Note: every value here is a machine-learned estimate of the named method's result; none was calculated or measured. Some random noise has been added.

Method: ML-r2SCAN+rVV10; property: relaxed separation energy per unit area; structure: a film of V(110) on Y2O3(110) (bixbyite structure) with a sheet density of 2.5e14 Mn atoms per cm² at the interface (remark: this method failed a lab check: a work of adhesion's change between two substrates); value: 2.2 J/m².
For a system consisting of substitutional Se on the Si site at the boundary between Si(001) and a film of Cu (remark: an idealized interface), the ML-r2SCAN best-site segregation energy is about -1.9 eV.
The defect-pair binding energy for the nearest-neighbour configuration of Sb substituting for O and the Pt interstitial in orthorhombic Si2N2O (remark: all defects neutral), according to ML-HSE06, is 4.44 eV.
The table lists the ML-HSE06 binding energy (drop in energy from two distant neutral defects to one neutral pair) for the Ru_Zr substitutional defect next to the F_i defect in ZrSiO4 as 1.84 eV.
In ML-r2SCAN, the energy of segregation (dopant at the optimal interface site minus dopant in the semiconductor) associated with the amorphous Al0.5Ca0.5O0.91N0.23/Si3Ge(001) interface with one W atom in an interstitial position (remark: an idealized interface; a learned potential made the glass) is -0.8 eV.
When the 1NN complex of a vacancy left by a missing Ga atom with O at a site normally held by Sb in zinc-blende GaSb is treated with ML-HSE06, the binding energy (neutral pair relative to its separate neutral parts, positive if bound) is 1.45 eV.
According to ML-HSE06, the pair stabilization energy (energy saved by combining two neutral defects into a neutral complex) for the 1NN complex of As on the S sublattice with an adsorbed Mo atom in monolayer WS2 equals 1.8 eV.
In the ML-HSE06 description of the Y-on-Zn substitution and As at a site normally held by Zn on neighbouring sites in zinc-blende ZnSe, the association energy (energy released on pairing, with all species neutral) is 0.7 eV.
Here the binding energy (neutral pair relative to its separate neutral parts, positive if bound) for the nearest-neighbour configuration of an extra F atom between lattice sites and interstitial Cu in Si is given by ML-HSE06 as 0.70 eV.
Result for the nearest-neighbour pair of one Cr atom in an interstitial position and the O_P substitutional defect in GaP, ML-HSE06 level, pair binding energy (neutral charge states, negative if unbound): 1.0 eV.
With ML-r2SCAN+rVV10, the film-substrate work of separation (including relaxation, with the impurity remaining on the surface where it is more stable) for W(110) deposited over B at an areal density of 8.8 nm^-2 on C-ended W2C(110) (ζ-Fe2N structure) (remark: this method has passed no lab check, and failed one on pairs that react) is 4.0 J/m2.
Using ML-HSE06, we find that the pair dissociation energy (energy needed to split the neutral pair into isolated neutral defects) for a pair of adjacent defects in SiGe (F-43m) comprising substitutional B on the Ge site and the Au-on-Ge substitution is 0.38 eV.
